ML-r²SCAN gives ZrV14Ag7Mo5 (Cmmm, No. 65) an enthalpy of formation of 0.05 eV atom⁻¹.
ML-r²SCAN gives SrYB2MoPd12 (C2/c, No. 15) an enthalpy of formation of -0.43 eV atom⁻¹.
ML-HSE gives KSr2PuO6 (P21, No. 4) an enthalpy of formation of -2.55 eV atom⁻¹.
ML-r²SCAN gives SrSbAuO5 (P2/m, No. 10) an enthalpy of formation of -1.59 eV atom⁻¹.
ML-r2SCAN+U+rVV10 predicts that Cs2NaCoCl6 (Immm, No. 71) has an enthalpy of formation of -1.68 eV atom⁻¹.
ML-r²SCAN gives TcAlGe (I4/mmm, No. 139) an enthalpy of formation of -0.35 eV atom⁻¹.
ML-r²SCAN predicts that Y2Mg3V2 (Cmmm) has an enthalpy of formation of 0.02 eV atom⁻¹.
ML-HSE06+D3 gives K3InSi14Ge21Sb16 (Amm2) an enthalpy of formation of -0.01 eV atom⁻¹.
ML-r²SCAN predicts that MgZrRh (Fm-3m) has an enthalpy of formation of -0.52 eV atom⁻¹.
ML-r2SCAN+rVV10 gives ZnGaON (Pmn21, No. 31) an enthalpy of formation of -1.18 eV atom⁻¹.
ML-r2SCAN+rVV10 gives Sr3CaTe5 (P4/mnc, No. 128) an enthalpy of formation of -1.69 eV atom⁻¹.
ML-r²SCAN predicts that Nb6TaAl (Pm-3, No. 200) has an enthalpy of formation of -0.13 eV atom⁻¹.
ML-r²SCAN predicts that MnCo5Al4 (R-3m, No. 166) has an enthalpy of formation of -0.44 eV atom⁻¹.
ML-r2SCAN+U predicts that V3La2O5(OH)4 (P31m) has an enthalpy of formation of -2.46 eV atom⁻¹.
ML-HSE predicts that Gd5C2Cl9 (P21/c, No. 14) has an enthalpy of formation of -2.10 eV atom⁻¹.
ML-r²SCAN gives Ca7PbO8 (P21/m, No. 11) an enthalpy of formation of -2.93 eV atom⁻¹.
ML-r²SCAN predicts that Hf3Al3Cu3Se2S13 (P-1, No. 2) has an enthalpy of formation of -1.11 eV atom⁻¹.
ML-r²SCAN gives HfNi5 (Cmmm, No. 65) an enthalpy of formation of -0.29 eV atom⁻¹.
ML-B3LYP predicts that Ba3Ag2O5 (Cmcm, No. 63) has an enthalpy of formation of -1.75 eV atom⁻¹.
ML-r²SCAN predicts that ordered Ru3Al0.5Ga0.5 (P3m1, No. 156) has an enthalpy of formation of -0.13 eV atom⁻¹.
ML-rev-vdW-DF2 gives Hg2InAs2 (R-3m, No. 166) an enthalpy of formation of 0.02 eV atom⁻¹.
ML-r²SCAN gives MnPb2Br6·5H2O (C2/c, No. 15) an enthalpy of formation of -1.09 eV atom⁻¹.
ML-r²SCAN predicts that Y3Au4Sn4 (Immm) has an enthalpy of formation of -0.69 eV atom⁻¹.
ML-r2SCAN+rVV10 gives KAg2VO4 (C2/c) an enthalpy of formation of -1.67 eV atom⁻¹.
ML-r2SCAN+rVV10 gives K2BaSnTe3S (I-42m, No. 121) an enthalpy of formation of -1.22 eV atom⁻¹.
ML-HSE predicts that K3ScO3 (P63/m, No. 176) has an enthalpy of formation of -2.07 eV atom⁻¹.
ML-r2SCAN+rVV10 predicts that GeIrS3 (P21/m, No. 11) has an enthalpy of formation of -0.38 eV atom⁻¹.
ML-r2SCAN+rVV10 predicts that KAgF4 (C2/c) has an enthalpy of formation of -1.94 eV atom⁻¹.
ML-r²SCAN predicts that Ca5HfAs4 (C2/m) has an enthalpy of formation of -1.16 eV atom⁻¹.
ML-r²SCAN predicts that CoPd2Pt (P4/mmm, No. 123) has an enthalpy of formation of -0.05 eV atom⁻¹.
ML-HSE gives BiNb2O5 (C2/m, No. 12) an enthalpy of formation of -2.26 eV atom⁻¹.
ML-r²SCAN predicts that Mo4Te11 (Pnma, No. 62) has an enthalpy of formation of -0.21 eV atom⁻¹.